Properties predicted by machine learning for known or invented materials (not simulated directly):

With ML-r2SCANh, we obtain for Na3GaH4I6Cl2 (Amm2, #38) (remark: without LO-TO splitting) a highest optical phonon frequency at Γ of 2180 cm-1.